All results below come from a machine-learned surrogate that estimates what the named method would give; none is a calculation or measurement. Some random noise has been added.

For interstitial Hf located at the SiGe(110)/IrGe (MnP type) boundary (remark: an idealized interface), ML-predicted r2SCAN gives the segregation energy per dopant atom as -3.23 eV.
ML-predicted HSE06 | the nearest-neighbour configuration of Ba on the Hf sublattice and the Se-on-O substitution in hafnon, HfSiO4 | pair stabilization energy (energy saved by combining two neutral defects into a neutral complex) | 1.39 eV
Our ML-predicted r2SCAN estimate of the best-site segregation energy for substitutional Sb at the interface between La (fcc) and Ge(110) (remark: an idealized interface) is -1.6 eV.
Result for a pair of adjacent defects in zinc-blende GaP comprising the Pd interstitial and the Bi_P substitutional defect, ML-predicted HSE06 level, binding energy (cost of moving the two defects far apart, all species neutral): 0.52 eV.
As for Ca-ended orthorhombic perovskite-type CaTiO3(010) covered first with 7.7e14 H atoms per square centimetre and then with Ag(111) (remark: this method failed a lab check: a work of adhesion's change between two substrates), the relaxed separation work with ML-predicted r2SCAN+rVV10 comes out at 0.88 J/m2.
At the ML-predicted HSE06 level, the binding energy for a pair of adjacent defects in zinc-blende BAs comprising Li at an interstitial site and one Li atom in place of a host B atom (remark: all defects neutral) is 2.2 eV.
For the Sb_Si substitutional defect at the boundary between Si(001) and a film of Co (remark: an idealized interface), ML-predicted r2SCAN gives the interfacial segregation energy (energy at the preferred interface site, taking the semiconductor interior as zero) as -0.7 eV.
